{"compound": "YNiVO5", "space_group": "Pbam, No. 55", "method": "ML-r2SCAN+U shifted to the HSE06 gap", "E_onset (direct absorption, α = 10/μm) [eV]": 3.55}
{"compound": "ScOBr", "space_group": "Pmmn", "system": "at 300 K", "method": "ML-r2SCAN+rVV10", "percentage of lattice thermal conductivity from wave-like tunnelling": 2.4}
{"compound": "CsNaTaAsO6", "space_group": "C2/c", "method": "ML-r2SCAN shifted to the HSE06 gap", "E_onset (direct absorption, α = 10/μm) [eV]": 5.93}
{"compound": "Nd2MgNi3Ca4", "space_group": "P-4m2", "method": "ML-DFT (r2SCAN)", "Poisson coefficient": 0.328}
{"compound": "KSi2N3", "space_group": "Cmc21", "method": "ML-HSE06+D3", "estimated minimum direct energy gap [eV]": 5.33}
{"compound": "Cr5Rh6Sb", "space_group": "C2/m", "method": "ML-DFT (r2SCAN)", "reflectivity for light of wavelength 650 nm [%]": 62.2}
{"compound": "InSn2Bi", "space_group": "I4/mmm, No. 139", "method": "ML-r2SCAN+rVV10", "N(E_F) [per eV per atom]": 0.523}
{"compound": "AuGeTe", "space_group": "Pbcn, No. 60", "system": "Sb_Ge defect, at the allowed chemical potentials that minimize its formation energy", "method": "ML-r2SCAN with HSE06 band edges", "remark": "further charges may be stable", "charge-state 0 formation energy (E_F at the VB maximum) [eV]": 0.80}
{"compound": "CaGe(BO3)2", "space_group": "C2/c, No. 15", "method": "ML-r2SCAN shifted to the HSE06 gap", "Abbe number (ν_d)": 70}
{"compound": "I4/mcm Nb5Si3(110) on Fm-3m VN(100), fit 2", "method": "ML-r2SCAN+rVV10", "shortest interatomic distance across the interface [Å]": 2.05}
{"compound": "Sc6CaRh5", "space_group": "Immm", "method": "ML-DFT (r2SCAN)", "product of bulk resistivity and mean free path (ρ_0λ) along the optimal axis [×10⁻¹⁶ Ω m²]": 17.9}
{"compound": "Na2MnF6", "space_group": "P-3m1, No. 164", "method": "ML-hybrid DFT (HSE06)", "birefringence Δn": 0.019}